Surrogate-model predictions

Calculations on hexagonal ruthenium(10-11) on a cubic thorium(111) substrate with ML-r2SCAN+rVV10 yield a work of separation of 4.39 J/m².
Calculations on Fm-3m LaSb(100) on F-43m NdPdBi(110) with ML-r2SCAN+rVV10 (remark: this method failed a lab check: work of separation) yield a work of separation of 1.26 J/m².
With ML-r2SCAN+rVV10, we obtain for monoclinic Nb2Se(100) on a trigonal CaCd2Sb2(01-11) substrate (remark: this method failed a lab check: work of separation) a work of separation of 0.9 J/m².
With ML-r2SCAN+rVV10, we obtain for tetragonal TiAlN2(001) [rock salt (100)] on a tetragonal molybdenum disilicide (001) substrate a work of separation of 2.51 J/m².
With ML-r2SCAN+rVV10, we obtain for cubic titanium nitride (100) on a cubic VIr3(111) substrate a work of separation of 2.54 J/m².
Calculations on tetragonal dicobalt boride (110) on a hexagonal sodium antimonide (10-10) substrate with ML-r2SCAN+rVV10 (remark: this method failed a lab check: work of separation) yield a work of separation of 1.65 J/m².
Calculations on P4/mcc NbTe4(110) on Fm-3m CsH(100) with ML-r2SCAN+rVV10 (remark: this method failed a lab check: work of separation) yield a work of separation of 0.21 J/m².
With ML-r2SCAN+rVV10, we obtain for a zirconium(0001)/yttrium fluoride (010) (β-YF3 structure) stack (remark: this method failed a lab check: a work of adhesion's change between two substrates) a work of separation of 0.79 J/m².
Calculations on rhombohedral KErTe2(10-11) on a cubic VFeSb(110) substrate with ML-r2SCAN+rVV10 yield a work of separation of 0.87 J/m².
Calculations on hexagonal titanium diboride (10-11) on a hexagonal YGa2(0001) substrate with ML-r2SCAN+rVV10 yield a work of separation of 2.7 J/m².
Calculations on Fm-3m LaN(100) on Fd-3m ZnGa2O4(100) with ML-r2SCAN+rVV10 yield a work of separation of 1.65 J/m².
With ML-r2SCAN+rVV10, we obtain for hexagonal Mo2GaC(0001) on a tetragonal copper gallium sulfide (101) substrate (remark: this method failed a lab check: work of separation) a work of separation of 2.63 J/m².